## InAlAs$_{2}$(110) contacted by TiCu
ML-DFT (r2SCAN) results
γ$_{int}$: 0.0 J/m^2

## β-Ga$_{2}$O$_{3}$(001) contacted by LaIr$_{2}$
ML-DFT (r2SCAN) results
γ$_{int}$: -0.9 J/m^2

## CdS(10-10) contacted by IrSn$_{2}$
ML-DFT (r2SCAN) results
γ$_{int}$: 0.9 J/m^2

## InAlP$_{2}$(001) contacted by PdTe
ML-DFT (r2SCAN) results
γ$_{int}$: 0.6 J/m^2

## diamond(111) contacted by Ta$_{2}$Co
ML-DFT (r2SCAN) results
γ$_{int}$: 3.2 J/m^2

## ZnO(0001) contacted by Rh$_{2}$Si
ML-DFT (r2SCAN) results
γ$_{int}$: 1.0 J/m^2

## AlGaN$_{2}$(000-1) contacted by ScRh
ML-DFT (r2SCAN) results
γ$_{int}$: 1.2 J/m^2

## AlGaN$_{2}$(000-1) contacted by HfW$_{2}$
ML-DFT (r2SCAN) results
γ$_{int}$: -0.4 J/m^2

## AlGaSb$_{2}$(110) contacted by Ni$_{4}$B$_{3}$
ML-DFT (r2SCAN) results
γ$_{int}$: 0.8 J/m^2

## Si(001) contacted by WGe$_{2}$
ML-DFT (r2SCAN) results
γ$_{int}$: 1.1 J/m^2

## Gd on GaAs(110)
ML-DFT (r2SCAN) results
γ$_{int}$: -3.4 J/m^2

## BAs(001) contacted by HfMo$_{2}$
ML-DFT (r2SCAN) results
γ$_{int}$: 0.8 J/m^2

## CdS(0001) contacted by Cu
ML-DFT (r2SCAN) results
γ$_{int}$: 0.8 J/m^2

## GaN(000-1) contacted by LaSi$_{2}$
ML-DFT (r2SCAN) results
γ$_{int}$: 0.5 J/m^2

## InGaP$_{2}$(110) contacted by Nb$_{3}$Pt
ML-DFT (r2SCAN) results
γ$_{int}$: 0.5 J/m^2

## Si(111) contacted by Co, with Ag segregation
ML-DFT (r2SCAN) results
γ$_{int}$: 0.7 J/m^2

## Ge(001) contacted by ScB$_{12}$
ML-DFT (r2SCAN) results
γ$_{int}$: 1.5 J/m^2

## Si(110) contacted by LaIr$_{5}$, with Bi segregation
ML-DFT (r2SCAN) results
γ$_{int}$: -1.3 J/m^2

## SiGe(110) contacted by PdH
ML-DFT (r2SCAN) results
γ$_{int}$: -0.9 J/m^2

## SiGe(001) contacted by CrP$_{2}$
ML-DFT (r2SCAN) results
γ$_{int}$: 1.3 J/m^2

## GaN(0001) contacted by CuS$_{2}$
ML-DFT (r2SCAN) results
γ$_{int}$: 0.8 J/m^2

## ScRh on In2AsP(001)
ML-DFT (r2SCAN) results
γ$_{int}$: 0.2 J/m^2

## 6H-SiC(000-1) contacted by Zn
ML-DFT (r2SCAN) results
γ$_{int}$: 1.6 J/m^2

## TiGa3 on GaAs(001)
ML-DFT (r2SCAN) results
γ$_{int}$: 1.0 J/m^2

## GaN(000-1) contacted by Mo$_{3}$S$_{4}$
ML-DFT (r2SCAN) results
γ$_{int}$: 1.6 J/m^2

## CdTe(001) contacted by Ru$_{2}$Si
ML-DFT (r2SCAN) results
γ$_{int}$: 1.3 J/m^2

## CdTe(001) contacted by Ti$_{3}$Pd$_{5}$
ML-DFT (r2SCAN) results
γ$_{int}$: 0.5 J/m^2

## β-Ga$_{2}$O$_{3}$(100) contacted by Os
ML-DFT (r2SCAN) results
γ$_{int}$: 3.5 J/m^2

## Ge(110) contacted by ZrSi$_{2}$
ML-DFT (r2SCAN) results
γ$_{int}$: 0.7 J/m^2

## SrGe on GaP(110)
ML-DFT (r2SCAN) results
γ$_{int}$: 0.0 J/m^2

## Cd$_{2}$SeTe(001) contacted by Ti$_{3}$Au
ML-DFT (r2SCAN) results
γ$_{int}$: 0.1 J/m^2

## GaN(10-10) contacted by RhPb$_{2}$
ML-DFT (r2SCAN) results
γ$_{int}$: 1.6 J/m^2